Machine-learning estimates, not calculations

When the nearest-neighbour pair of the Li interstitial and the Cl-on-O substitution in wurtzite ZnO is calculated with surrogate HSE06, the binding energy at E_F = mid-gap is -0.43 eV.
We ran surrogate HSE06 on Mo on the Hf sublattice adjacent to In substituting for Hf in monoclinic HfO2 and found that its fixed-charge binding energy (q = -2) is -0.17 eV.
We ran surrogate HSE06 on Br on O's site next to P on Si's site in alpha-quartz SiO2 [P3221] and found that its reaction energy gain for Br_O(-1) + P_Si(-1) → Br_O–P_Si(-2) is 0.76 eV.
When vacancy-assisted Li on Ni sites (with V_Ni) in NiSi (orthorhombic) is calculated with ML-estimated r2SCAN, the energy barrier for diffusion (excluding formation) is 2.25 eV.
We ran ML-predicted HSE on vanadium at an interstitial site neighboring a substitutional As impurity at the N site in wurtzite gallium mononitride [#186] (remark: shallow levels aren't counted) and found that its transition level above valence band (+3/+2) is 1.32 eV.
When Zn substituting for Ge paired with Al substituting for Ge at nearest-neighbour distance in germanium is calculated with estimated HSE06, the Fermi-level-dependent binding energy at mid-gap is -0.78 eV.
When one K atom in an interstitial position paired with B substituting for Al at nearest-neighbour distance in α-Al2O3 is calculated with ML-estimated HSE06 (remark: shallow levels aren't counted), the transition level below conduction band (+2/+1) is 7.47 eV.
We ran ML-predicted HSE06 on the Ba_Ga-Ti_Ga pair in zinc-blende GaP [F-43m] and found that its pair binding energy for a Fermi level at mid-gap is 0.54 eV.
When the C_O-Cl_O pair in rutile SnO2 is calculated with ML-HSE06, the defect-pair binding energy for C_O(-1) + Cl_O(+1) → C_O–Cl_O(0) is 0.71 eV.
When a complex of a single Li atom replacing B and Ga at a site normally held by B at nearest-neighbour separation in h-BN is calculated with ML-estimated HSE06 (remark: shallow levels aren't counted), the +1/0 charge-state transition energy above the VBM is 0.71 eV.
When Mg on Ga's site next to Sb on Zn's site in InGaZnO4 [P2/m] (an ordered alloy) is calculated with ML-HSE06 (remark: shallow levels aren't counted), the position of the +1/0 level above the VBM is 2.43 eV.
When an extra N atom between lattice sites as a nearest neighbour of a single Cl atom replacing C in 4H-SiC is calculated with ML-estimated HSE06 (remark: shallow levels aren't counted), the transition level above valence band (-1/-2) is 3.13 eV.
We ran ML-estimated HSE06 on the Fe_i defect and a single C atom replacing O on neighbouring sites in beta-Ga2O3 (remark: shallow levels aren't counted) and found that its energy of the +5/+4 transition below the conduction band bottom is 2.62 eV.
We ran estimated HSE06 on substitutional lanthanum on the calcium sublattice next to a chromium interstitial in CaF2 [Fm-3m] (remark: shallow levels aren't counted) and found that its energy of the +2/+1 transition above the valence band top is 5.7 eV.
When one O atom in an interstitial position paired with Ca substituting for Zr at nearest-neighbour distance in m-ZrO2 is calculated with ML-predicted HSE06 (remark: shallow levels aren't counted), the +1/0 level relative to the VBM is 0.84 eV.
We ran ML-HSE06 on substitutional Sn on the Mg sublattice next to Zr substituting for Mg in MgO [Fm-3m] (remark: shallow levels aren't counted) and found that its ε(+2/+1) referenced to the valence band edge is 4.6 eV.
When Al(i) carrying total charge +3 in Si [Fd-3m] (diamond-cubic) is calculated with ML-estimated HSE06, the migration energy is 1 eV.
We ran ML-HSE06 on the 1NN complex of Ta occupying one Mo site with Re on the Mo sublattice in bulk 2H-MoS2 (remark: shallow levels aren't counted) and found that its transition level above valence band (0/-1) is 1.42 eV.
We ran surrogate r2SCAN on Ti(i), q = +3 in ZnSe [F-43m] (zinc-blende) and found that its long-range migration barrier is 1.42 eV.
We ran ML-estimated HSE06 on substitutional Zn on the In site as a nearest neighbour of a single Ti atom replacing In in zinc-blende InP and found that its binding energy of the complex formed via Ti_In(0) + Zn_In(-1) → Ti_In–Zn_In(-1) is 0.01 eV.
We ran surrogate HSE06 on Sr migration by the vacancy mechanism in GaSb [F-43m] (zinc-blende, on Ga's site, paired with a vacancy of Ga, charge -4) and found that its diffusion barrier is 2.32 eV.
We ran ML-estimated HSE06 on interstitially diffusing W in charge state 0 in AlAs (zinc-blende) and found that its migration enthalpy is 1.73 eV.
When N-site W with an adjacent N vacancy in TiN [Fm-3m] (rock-salt) is calculated with ML-predicted r2SCAN, the migration barrier is 3.75 eV.
When O on Ge's site next to a vacancy of Si in zinc-blende SiGe (an ordered alloy) is calculated with ML-predicted HSE06, the binding energy (Fermi level at the conduction band's bottom) is 2.37 eV.